Ga₃AlAs₄ [Cm], Al vacancy, defect formation energy minimized over growth conditions by ML-r2SCAN with HSE06 band edges (remark: further charges may be stable) => formation energy for EF in the middle of the band gap 2.5 eV
InAl3N4 [Pmn21], S on N's site by an ML model of the study of a defect (r2SCAN, against HSE06's band edges) (remark: further charges may be stable) => defect formation energy at mid-gap under the most favorable growth conditions 1.8 eV
SrSc₂SiO₆ [Pnma], O vacancy, defect formation energy minimized over growth conditions by ML-r2SCAN with HSE06 band edges (remark: further charges may be stable) => formation energy for EF in the middle of the band gap 0.2 eV
MgSnO₃ (magnesium metastannate) [Pm-3m], Mg vacancy, defect formation energy minimized over growth conditions by ML-r2SCAN with HSE06 band edges (remark: further charges may be stable) => formation energy for EF in the middle of the band gap 2.1 eV
Fe₂Ga₂S₅ [P6₃/mmc], F at the S position, defect formation energy minimized over growth conditions by ML-r2SCAN+rVV10 with HSE06 band edges (remark: further charges may be stable) => formation energy for EF in the middle of the band gap 1.2 eV
In₄As₃P [P-43m], Se at the As position, defect formation energy minimized over growth conditions by ML-r2SCAN+rVV10 with HSE06 band edges (remark: further charges may be stable) => formation energy for EF in the middle of the band gap -0.2 eV
YGa₃O₆ [P-1], Mg at the Y position, defect formation energy minimized over growth conditions by ML-r2SCAN with HSE06 band edges (remark: further charges may be stable) => formation energy for EF in the middle of the band gap 1.0 eV
InTaO4 [P2/c], W on Ta's site, in the growth that favours it most by ML-r2SCAN with HSE06 band edges (remark: further charges may be stable) => formation energy for EF in the middle of the band gap -0.6 eV
Rb₃InBi₂ [Ibam], Bi vacancy, defect formation energy minimized over growth conditions by ML-r2SCAN+rVV10 with HSE06 band edges (remark: further charges may be stable) => formation energy for EF in the middle of the band gap 0.9 eV
In₄Ge₃O₁₂ [I-43d], O vacancy, defect formation energy minimized over growth conditions by ML-r2SCAN with HSE06 band edges (remark: further charges may be stable) => formation energy for EF in the middle of the band gap -0.8 eV
BiSbTe₃ [P2/m], Bi vacancy, defect formation energy minimized over growth conditions by ML-r2SCAN+rVV10 with HSE06 band edges (remark: further charges may be stable) => formation energy for EF in the middle of the band gap 0.3 eV
Na2Ta4O11 [R-3c], Bi on Ta's site, in the growth that favours it most by ML-r2SCAN with HSE06 band edges (remark: further charges may be stable) => formation energy for EF in the middle of the band gap 1.6 eV
GaN (gallium nitride) [P6₃mc], Te at the N position, defect formation energy minimized over growth conditions by ML-r2SCAN with HSE06 band edges (remark: further charges may be stable) => formation energy for EF in the middle of the band gap 4.0 eV
YGaMoO₆ [Pna2₁], W at the Mo position, defect formation energy minimized over growth conditions by ML-r2SCAN with HSE06 band edges (remark: further charges may be stable) => formation energy for EF in the middle of the band gap 0.2 eV
lapieite (CuNiSbS₃), Cr at the Sb position, defect formation energy minimized over growth conditions by ML-r2SCAN with HSE06 band edges (remark: further charges may be stable) => formation energy for EF in the middle of the band gap 1.6 eV
Rb₂Al₃ZnInN₁₆ [Pm], Tb at the In position by an ML model of the study of a defect (r2SCAN, against HSE06's band edges) (remark: further charges may be stable) => defect formation energy at mid-gap under the most favorable growth conditions 0.6 eV